Rough figures, taken from calculations and perturbed at random.

When C on B's site next to S on N's site in BN (F-43m) (remark: C_B–S_N can rearrange into a lower defect) is treated with approximate DFT-r2SCAN, the pair binding energy for (C_{B}–S_{N})[+] from C_{B}[0] + S_{N}[+] (> 0 is attractive) is about 0.79 eV.
The metastable (0/-) level's depth below the conduction band minimum for the hydrogen interstitial (Hᵢ) in rhombohedral AlLaO₃ (No. 167), according to approximate DFT-HSE06, is about 2.0 eV.
The value we adopt for the approximate r2SCAN+rVV10 with HSE06 band edges valence band offset Ev(bottom layer) − Ev(top layer) of a vertical HfSSe/WSSe heterostructure of monolayers (remark: this method failed a lab check: barrier for holes) is 1.1 eV.
Based on approximate dielectric-dependent hybrid + spin-orbit coupling, the valence band offset Ev(first layer) − Ev(second layer) for β-Al1.25In0.25Ga0.5O3/β-Ga2O3 on β-Ga2O3(010) (remark: this method failed a lab check: barrier for holes) is estimated at 0.0 eV.
For a GaN channel with an a-Zr₀.₉Er₀.₁O₁.₆₇N₀.₁₉ dielectric (remark: a learned potential made the glass; 4f levels left out), we find the approximate r2SCAN with hybrid band edges valence-edge offset (barrier for holes from the semiconductor into the insulator) to be about 0.8 eV.
Within approximate DFT-HSE06, the ΔE_seg (In₀.₅Ga₀.₅P bulk → interface) for In₀.₅Ga₀.₅P on GaAs(001) with H incorporated interstitially at the interface (1.56×10¹⁴ per cm²) comes to about 0.09 eV.
Approximate DFT-r2SCAN | interfacial In occupying Al or Ga lattice sites in the AlAs/GaAs(001) heterostructure (1.56×10¹⁴ per cm²) | dopant energy in bulk AlAs relative to bulk GaAs | about -0.19 eV
For a system consisting of Cd replacing Al, Ga or In at the interface of In₀.₅Al₀.₅As grown on (001) In₀.₅Ga₀.₅As (1.44×10¹⁴ per cm²), the approximate DFT-r2SCAN E_rel (In site, In₀.₅Al₀.₅As interior, main interface site = 0) is 0.22 eV.
If approximate DFT-HSE06 is used for S on O's site next to interstitial F in alpha-quartz SiO2 (P3221), the resulting metastable (2+/+) level relative to the valence band maximum is about 0.10 eV.
As for Tl in place of Ge at the interface of GaAs on Ge(001) (1.55×10¹⁴ per cm²), the segregation energy from bulk Ge with approximate DFT-r2SCAN comes out at -0.64 eV.
Here the valence band offset Ev(first layer) − Ev(second layer) for In0.875Ga0.125As/In0.8125Al0.1875As0.75P0.25 on InP(001) is given by approximate HSE06 + spin-orbit coupling as about 0.40 eV.
The segregation energy at the most favorable site for Pd-doped Al at 650 K, according to approximate DFT-r2SCAN, is -0.71 eV.
Using approximate r2SCAN+rVV10, we find that the ideal work of separation (unrelaxed) for monolayer BiOI on a Pb(100) electrode is 1.17 J/m^2.
When Te incorporated on Ge or Si sites at the boundary between the Si₀.₅Ge₀.₅ layer and the underlying Si(001) (1.69×10¹⁴ per cm²) (remark: the alloy is an ordered stand-in) is treated with approximate DFT-r2SCAN, the ΔE_seg (Si₀.₅Ge₀.₅ bulk → interface) is -0.04 eV.
Approximate DFT-r2SCAN | Sr3Cd on amorphous Al2O3 (remark: a learned potential made the glass) | work of separation W_sep without relaxation | about 2.7 J/m^2
With approximate DFT-r2SCAN, the highest saddle-point energy for solute jumps for Si migration by the vacancy mechanism in Y2O3 (Ia-3, bixbyite, on Y's site, paired with a vacancy of Y, charge -2) is about 1.97 eV.
Our approximate DFT-r2SCAN estimate of the lowest calculated energy vs. the NN pair (charge 0, separation 5.45 Å) for the aluminum-nitrogen pair (Al_{Si}–N_{Si}) in diamond cubic Si is about 1.14 eV.
